Crystal & Symmetry & System & Method & Remark & Result \\
\hline
Y3Pd2Ag3(11-20) surface & P-62m & - & ML-r²SCAN+rVV10 & - & surface formation energy 1.38 J/m^2 \\
NiS6F2 & C2/m & - & ML-r²SCAN+rVV10 and HSE06 & - & ε_inf 4.65 \\
Mg3(PO4)2-III & - & - & ML-r²SCAN & - & hole eff. mass 7.0 m_0 \\
a-HfSiAlON (22.4 at.% Hf, 10.4 at.% Si, 4.5 at.% Al, 43.3 at.% O and 19.4 at.% N) & - & - & ML-r²SCAN+rVV10 & a learned potential made the glass & E-modulus 148 GPa \\
Sr2ZnN2(113) surface & P2/m & from the bulk band edges & ML-HSE06 & - & ionization potential (IP) 3.33 eV \\
BaCa2As2 & P-3m1 & Ba on Ca's site & ML-r²SCAN+rVV10 with HSE06 band edges & further charges may be stable & E(0/+1) - E_VBM 0.05 eV \\
Nb6GaCo2Ir3N2 & Fd-3m & - & ML-r²SCAN & - & formation enthalpy -0.74 eV per atom \\
TiTa4W3(110) surface & P4/mmm & - & ML-r²SCAN & - & electron work function 4.79 eV \\
BaRhPdAl5 & Imm2 & - & ML-r²SCAN & - & Drude plasma energy ħΩ_p 4.60 eV \\
Zr4InAl & C2/m & - & ML-r²SCAN & - & predicted band gap 0.00 eV \\
amorphous titanium barium oxide (Ti0.56Ba0.44O1.56) & - & - & ML-r²SCAN+rVV10 & a learned potential made the glass & density (d) 4.59 g cm⁻³ \\
Mg7Ge8O22(O2) & C2/m & - & ML-r²SCAN & - & static ε_r 10.1 \\
Pnnm In4Se3(010) on Fm-3m CsF(100), fit 2 & - & - & ML-r²SCAN+rVV10 with HSE06 band edges & - & VBM of In4Se3 relative to CsF 3.74 eV \\
HgCd3P2Br2 & Ama2 & - & ML-r²SCAN+rVV10 & - & effective mass of electrons 0.189 m_0 \\
NaLiSc2Te4 & P-3m1 & - & ML-r²SCAN+rVV10 & - & shear modulus of elasticity 24.9 GPa \\
cubic holmium monotelluride (100)/orthorhombic zinc orthostannate (001) [spinel (100)] interface & - & - & ML-r²SCAN+rVV10 with HSE06 band edges & this method failed a lab check; 4f levels left out & n-type barrier height -0.26 eV \\